| compound | space group | system | functional | remark | result |
|---|---|---|---|---|---|
| Cc Cu2GeSe3(010) on R-3c Fe2O3(10-11) | - | - | ML-r2SCAN+rVV10 | this method failed a lab check | ideal work of separation (W_sep) 1.04 J/m2 |
| As2KNaPd | No. 63 | - | ML-r2SCAN+rVV10 | - | effective mass of electrons 0.58 m_e |
| Zn | No. 139 | dilute solid solution of silicon | ML-r²SCAN | - | solution energy referenced to the solute's elemental chemical potential 0.89 eV |
| (111)-oriented CuGa3 surface | No. 223 | - | ML-PBEsol | - | workfunction 4.26 eV |
| Os in Pd at 550 K | - | - | ML-r²SCAN | - | ΔG_seg at grain boundaries -0.19 eV |
| Mg4Ag5Ga2 | P2/m | - | ML-r²SCAN | - | plasma energy 5.97 eV |
| La0.5Bi0.5Al0.75Sc0.25O3/Ba0.5Sr0.5Zr0.75Sn0.25O3 interface (substrate: LaInO3(001)) | - | - | an ML model of a dielectric-dependent hybrid with spin–orbit coupling | this method failed a lab check | E_c(Ba0.5Sr0.5Zr0.75Sn0.25O3) - E_c(La0.5Bi0.5Al0.75Sc0.25O3) 1.30 eV |
| AgLiMnSe2 | P3m1 | - | ML-r²SCAN | - | valence-band hole effective mass 0.93 m_e |